Rough figures, taken from calculations and perturbed at random

1. ferroelectric orthorhombic HfO2, N-Sr pair (N_O–Sr_Hf): approximate HSE06 hybrid DFT (remark: the host may rearrange around N_O–Sr_Hf(+5); N_O–Sr_Hf(+5) may not be converged; the host may rearrange around N_O(+5); N_O(+5) may not be converged) binding energy (positive if they attract) (N_O(+5) + Sr_Hf(0) → N_O–Sr_Hf(+5)) 2.15 eV
2. wurtzite GaN (space group P63mc), Sc on Ga's site next to interstitial F: approximate HSE06 hybrid DFT (remark: Sc_Ga–F_i can rearrange into a lower defect; F_i can rearrange into a lower defect) binding energy (positive if they attract) (Sc_Ga(0) + F_i(-1) → Sc_Ga–F_i(-1)) 1.01 eV